Approximate values from a learned model for known or invented materials.

Sb₂Se₃ (100) [Pnma] covered by AlGaAs₂ (100) [P-4m2] [zincblende (110)], coincidence cell 2 by ML-r2SCAN+rVV10 (remark: this method failed a lab check) → interface separation energy 0.40 J m⁻²
AlGaAs₂ (112) [P-4m2] [zincblende (110)] covered by Cu₃Au (110) [Pm-3m], coincidence cell 4 by ML-r2SCAN+rVV10 (remark: this method failed a lab check) → interface separation energy 1.83 J m⁻²
RuGa₂ (001) [Fddd] covered by CdSe (110) [F-43m] by ML-r2SCAN+rVV10 (remark: this method failed a lab check) → interface separation energy 1.33 J m⁻²
Fm-3m Rh(111) on Ima2 Sr2In2O5(100) by ML-r2SCAN+rVV10 (remark: this method failed a lab check) → interface separation energy 2.08 J m⁻²
Ti₅Se₄ (110) [I4/m] covered by CaMoO₄ (001) [I4₁/a] by ML-r2SCAN+rVV10 (remark: this method failed a lab check) → interface separation energy 0.95 J m⁻²
TlAsS₂ (001) [P2₁/c] covered by Sr₃P₂O₈ (0001) [R-3m] by ML-r2SCAN+rVV10 (remark: this method failed a lab check) → interface separation energy 0.39 J m⁻²
SrSnO₃ (010) [Pnma] covered by La₂SiO₅ (010) [P2₁/c] by ML-r2SCAN+rVV10 (remark: this method failed a lab check) → interface separation energy 1.56 J m⁻²
P21/c BaO2H2(001) on I4/mmm Ba2ZrS4(001) by ML-r2SCAN+rVV10 (remark: this method failed a lab check) → interface separation energy 0.77 J m⁻²
LaTaO₄ (100) [P2₁/c] covered by Na₂S (110) [Fm-3m] by ML-r2SCAN+rVV10 (remark: this method failed a lab check) → interface separation energy 0.94 J m⁻²
CuAlO₂ (10-10) [P6₃/mmc] covered by CuAl₂ (110) [I4/mcm] by ML-r2SCAN+rVV10 (remark: this method failed a lab check) → interface separation energy 1.18 J m⁻²
BaO (100) [Fm-3m] covered by RuSb₂ (101) [Pnnm] by ML-r2SCAN+rVV10 (remark: this method failed a lab check) → interface separation energy 0.81 J m⁻²
P6/mmm LaGa2(10-12) on Fm-3m PbS(100) by ML-r2SCAN+rVV10 (remark: this method failed a lab check) → interface separation energy 1.49 J m⁻²